Predictions of a model fitted to DFT for possibly hypothetical materials (not calculations):

| crystal | symmetry | system | functional | remark | ε(0/1+) − Ev [eV] |
|---|---|---|---|---|---|
| Fe3P4Se3Br3 | Pnma | substitutional oxygen impurity at the bromine site (O_Br) | ML-r2SCAN with HSE06 band edges | further charges may be stable | 0.4 |
| LiTiIO6 | R-3 | oxygen-on-titanium antisite defect (O_Ti) | ML-DFT-HSE06 | further charges may be stable | 1.7 |
| Al2O3 | R-3c | substitutional tungsten impurity at the aluminum site (W_Al) | ML-PBE0 | further charges may be stable | 5.1 |
| AgGa3As2Se2 | P-4m2 | Sr on Ag's site | ML-DFT-HSE06 | further charges may be stable | 1.0 |
| KY3F10 | Fm-3m | Zr on Y's site | ML-r2SCAN with HSE06 band edges | further charges may be stable | 7.3 |
| Mg2Si2AsP3 | C2 | substitutional hafnium impurity at the silicon site (Hf_Si) | ML-DD-RSH-CAM | further charges may be stable | 0.3 |
| Ag2BeSiSe4 | I-4 | As on Si's site | ML-r2SCAN with HSE06 band edges | further charges may be stable | 1.2 |
| HfFeRuSi | F-43m | substitutional germanium impurity at the iron site (Ge_Fe) | ML-r2SCAN with HSE06 band edges | further charges may be stable | 0.9 |
| GaSi2HSe4 | Cm | substitutional vanadium impurity at the selenium site | ML-DFT-HSE06 | further charges may be stable | 0.8 |
| columbite-type ZnV2O6 | - | substitutional molybdenum impurity at the vanadium site (Mo_V) | ML-DFT-HSE06 | further charges may be stable | 2.5 |
| RbKMnS3 | P-1 | S on K's site | ML-DFT-HSE06 | further charges may be stable | 0.6 |
| Na4SnP6O18 | P1 | O vacancy | ML-r2SCAN with HSE06 band edges | further charges may be stable | 1.6 |
| NaLaGa4S8 | Fddd | substitutional calcium impurity at the sodium site (Ca_Na) | ML-DFT-HSE06 | further charges may be stable | 3.1 |
| alpha-Mg3As2 | - | substitutional tellurium impurity at the arsenic site (Te_As) | ML-DFT-HSE06 | further charges may be stable | 2.0 |
| SrMg2Bi2 | P-3m1 | substitutional oxygen impurity at the bismuth site (O_Bi) | ML-r2SCAN+rVV10 with HSE06 band edges | further charges may be stable | 0.6 |
| AgCd2BiTe4 | I-42m | Cd on Ag's site | ML-DFT-HSE06 | further charges may be stable | 1.2 |